1. Ca6AlN5 [P63/mcm], neutral missing Al atom, Al-rich: ML-DFT-r2SCAN defect formation enthalpy ΔHf 6.2 eV
2. Mo3SClF23 [I4mm], neutral F vacancy, F-rich: ML-DFT-r2SCAN defect formation enthalpy ΔHf 2.4 eV
3. ErTiIr [Imma], neutral missing Ti atom, Ti-rich: ML-DFT-r2SCAN defect formation enthalpy ΔHf 2.3 eV
4. KBiTeS [P21/c], neutral missing Te atom, Te-rich: ML-r2SCAN+rVV10 defect formation enthalpy ΔHf 2.0 eV
5. Sc4SiS2 [Cmmm], neutral missing S atom, S-rich: ML-r2SCAN+rVV10 defect formation enthalpy ΔHf 4.9 eV
6. SrCuAs2O7 [P21/c], neutral missing As atom, As-rich: ML-DFT-r2SCAN defect formation enthalpy ΔHf 7.7 eV
7. ZnCu3Ga2Pa2O12 [Pn-3], neutral missing O atom, O-rich: ML-DFT-r2SCAN defect formation enthalpy ΔHf 3.6 eV
8. Mo3Ga8 [C2/m], neutral Mo vacancy, Mo-rich: ML-DFT-r2SCAN defect formation enthalpy ΔHf 1.5 eV
9. Pt3Sn5 [R-3m], neutral missing Pt atom, Pt-rich: ML-DFT-r2SCAN defect formation enthalpy ΔHf 1.6 eV
10. Ba2SrAl4Si2B2O16 [P-1], neutral missing Si atom, Si-rich: ML-DFT-r2SCAN defect formation enthalpy ΔHf 13.7 eV
11. LaRhSi [P4/nmm], neutral missing Rh atom, Rh-rich: ML-r2SCAN+rVV10 defect formation enthalpy ΔHf 2.8 eV
12. Ta3Zr2As4 [R-3m], neutral missing As atom, As-rich: ML-DFT-r2SCAN defect formation enthalpy ΔHf 3.1 eV
13. MnAg2NiAl4 [R-3m], neutral missing Mn atom, Mn-rich: ML-DFT-r2SCAN defect formation enthalpy ΔHf 0.3 eV
14. Hf2InN [P63/mmc], neutral N vacancy, N-rich: ML-DFT-r2SCAN defect formation enthalpy ΔHf 4.4 eV
15. Li5ReN4 [Pmmn], neutral missing N atom, N-rich: ML-DFT-r2SCAN defect formation enthalpy ΔHf 3.4 eV
16. ordered Mg0.75Zn0.25Se [P-43m], neutral missing Se atom, Se-rich: ML-DFT-HSE06 defect formation enthalpy ΔHf 4.3 eV
17. CrNb2Te4 [C2/m], neutral missing Nb atom, Nb-rich: ML-DFT-r2SCAN defect formation enthalpy ΔHf 1.4 eV
18. Ba4AsS2Br [I4/mmm], neutral As vacancy, As-rich: ML-r2SCAN+rVV10 defect formation enthalpy ΔHf 3.4 eV
19. CaWO4 [P2/c], neutral missing O atom, O-rich: ML-r2SCANh defect formation enthalpy ΔHf 5.4 eV
20. Y2Co2Al [Immm], neutral missing Al atom, Al-rich: ML-DFT-r2SCAN defect formation enthalpy ΔHf 2.4 eV
21. La7Cr2Mo11O39 [P-421m], neutral missing O atom, O-rich: ML-DFT-r2SCAN defect formation enthalpy ΔHf 4.6 eV
22. CaGe(CO3)2 [R-3], neutral missing Ca atom, Ca-rich: ML-r2SCAN+U defect formation enthalpy ΔHf 9.5 eV
23. SrAg2In3 [P6/mmm], neutral missing Sr atom, Sr-rich: ML-DFT-r2SCAN defect formation enthalpy ΔHf 2.6 eV
24. Ta5GeC2 [I4/mcm], neutral missing Ge atom, Ge-rich: ML-DFT-r2SCAN defect formation enthalpy ΔHf 3.1 eV
25. Eu6Al5N [R-3c], neutral Eu vacancy, Eu-rich: ML-DFT-r2SCAN defect formation enthalpy ΔHf 1.9 eV
26. Ag2ZrUO6 [R3], neutral missing O atom, O-rich: ML-DFT-HSE06 defect formation enthalpy ΔHf 3.4 eV
27. CrIr [Pmma], neutral missing Cr atom, Cr-rich: ML-DFT-r2SCAN defect formation enthalpy ΔHf 2.5 eV
28. TiPdGe [Pnma], neutral Pd vacancy, Pd-rich: ML-DFT-r2SCAN defect formation enthalpy ΔHf 2.0 eV
29. ordered Cd0.5Zn0.5S [Pmc21], neutral missing S atom, S-rich: ML-DFT-r2SCAN defect formation enthalpy ΔHf 3.0 eV
30. La4NiBi2S10 [Pbcm], neutral missing S atom, S-rich: ML-DFT-r2SCAN defect formation enthalpy ΔHf 1.6 eV
31. Gd5Sn4 [Pnma], neutral missing Gd atom, Gd-rich: ML-DFT-r2SCAN defect formation enthalpy ΔHf 2.4 eV
32. LaCu2InO5 [Pc], neutral missing O atom, O-rich: ML-DFT-r2SCAN defect formation enthalpy ΔHf 2.6 eV